Machine-learning estimates, not calculations

Ti$_{5}$Si$_{3}$ (10$\bar{1}$0)/Si$_{3}$Ge (110) [diamond structure (100)] by surrogate r2SCAN+rVV10 (remark: this method failed a lab check: work of separation) -> work of separation 3.57 J/m²
P42/nmc ZrO2(100) on P63mc GaN(10-10) by surrogate r2SCAN+rVV10 -> work of separation 2.13 J/m²
Mg (10$\bar{1}$1)/VRh$_{3}$ (100) by surrogate r2SCAN+rVV10 -> work of separation 3.25 J/m²
Pm-3m TiIr3(100) on I4/mcm Zr2Ni(211) by surrogate r2SCAN+rVV10 -> work of separation 5.56 J/m²
Pd (001)–B-terminated MgB$_{2}$ (10$\bar{1}$4) (aluminium diboride type) interface by surrogate r2SCAN+rVV10 (remark: this method has passed no lab check, and failed one on pairs that react) -> work of separation 3.96 J/m²
Hf$_{3}$Te$_{2}$ (001)/YTaO$_{4}$ (001) by surrogate r2SCAN+rVV10 (remark: this method failed a lab check: work of separation) -> work of separation 0.53 J/m²
P42/nmc ZrO2(101) on I41/amd YPO4(100) by surrogate r2SCAN+rVV10 -> work of separation 1.54 J/m²
RuAl (110)–NbN (110) (rock salt type) interface by surrogate r2SCAN+rVV10 (remark: this method has passed no lab check, and failed one on pairs that react) -> work of separation 3.83 J/m²
TlAgTe (100)/SnSe (100) (Pnma) by surrogate r2SCAN+rVV10 -> work of separation 0.39 J/m²
P4/nmm ThOS(001) on Fd-3m Si(110) by surrogate r2SCAN+rVV10 -> work of separation 1.11 J/m²
Pm-3m LaZn(110) on P42/mnm NiF2(110) by surrogate r2SCAN+rVV10 (remark: this method failed a lab check: work of separation) -> work of separation 0.93 J/m²
Fm-3m NiSi2(110) on Pm-3m HfRu(100) by surrogate r2SCAN+rVV10 -> work of separation 4.29 J/m²
InNbO$_{4}$ (010)/LiZnN (110) by surrogate r2SCAN+rVV10 -> work of separation 1.44 J/m²
Ti$_{3}$InN (111)/hexagonal MoTe$_{2}$ (0001) by surrogate r2SCAN+rVV10 (remark: this method failed a lab check: work of separation) -> work of separation 1.24 J/m²
RbAu (110)/KO (110) by surrogate r2SCAN+rVV10 -> work of separation 0.43 J/m²
ThP (100)/V$_{3}$B$_{4}$ (001) by surrogate r2SCAN+rVV10 -> work of separation 3.49 J/m²